{"formula": "orthorhombic Sc4AuGaO", "sg": "Cmcm, no. 63", "xc": "ML-DFT (r2SCAN)", "largest principal value of ωp [eV]": 1.17}
{"formula": "tetragonal Hf6V3Zn9Ni5", "sg": "P4/m, no. 83", "xc": "ML-DFT (r2SCAN)", "DOS at EF [per eV per atom]": 0.502}